# Predictions of a model fitted to DFT for possibly hypothetical materials (not simulated directly)

When Mn4InH19Pb4N2Cl2 (P-1) is calculated with ML-r²SCAN with spin–orbit coupling, the valence-band spin splitting Δv is 0.00 meV.

When Ba2IrTaO6 (Pnma) is calculated with ML-r²SCAN with spin–orbit coupling, the valence-band spin splitting Δv is 0.00 meV.

When Rb3ScIn4SeS11 (C2/m) is calculated with ML-r²SCAN with spin–orbit coupling, the valence-band spin splitting Δv is 0.00 meV.

We ran ML-r²SCAN with spin–orbit coupling on K2CuAgH4 (Fddd) and found that its valence-band spin splitting Δv is 0.00 meV.

When C13H9BrN2O4 (P-1) is calculated with ML-r²SCAN with spin–orbit coupling, the valence-band spin splitting Δv is 0.00 meV.

When YNbO4 (C2/m) is calculated with ML-r²SCAN with spin–orbit coupling, the valence-band spin splitting Δv is 0.00 meV.

When Hf3Pt3As4 (I-43d) is calculated with ML-r²SCAN with spin–orbit coupling, the valence-band spin splitting Δv is 33.89 meV.

When RbAuPTe2S (C2/m) is calculated with ML-r²SCAN with spin–orbit coupling, the valence-band spin splitting Δv is 0.00 meV.

When GdDyTlBiO6 (P4mm) is calculated with ML-r²SCAN with spin–orbit coupling, the valence-band spin splitting Δv is 1.15 meV.

When Na4Sc3BS8 (R-3m) is calculated with ML-r²SCAN with spin–orbit coupling, the valence-band spin splitting Δv is 0.00 meV.

When Rb3SbO3 (P2_13) is calculated with ML-r²SCAN with spin–orbit coupling, the valence-band spin splitting Δv is 0.68 meV.

We ran ML-r²SCAN with spin–orbit coupling on K2NaVSe4 (I-42m) and found that its valence-band spin splitting Δv is 0.00 meV.

When H21C9S3O2F (P-1) is calculated with ML-r²SCAN with spin–orbit coupling, the valence-band spin splitting Δv is 0.00 meV.

We ran ML-r²SCAN with spin–orbit coupling on SrBiPO5 (P2_1/m) and found that its valence-band spin splitting Δv is 0.00 meV.

When TlSc3(SeO3)2F6 (P-3m1) is calculated with ML-r²SCAN with spin–orbit coupling, the valence-band spin splitting Δv is 0.00 meV.

We ran ML-r²SCAN with spin–orbit coupling on SiSb (Cmc2_1) and found that its valence-band spin splitting Δv is 3.60 meV.